Compound, Space group, Functional, ε_2 at 1.25 eV excluding the intraband (Drude) term
Mg16In8Ga3Pd6, P3121, ML-r2SCAN, 40.7
BaGe2B6Rh13, Cmmm, ML-r2SCAN, 30.0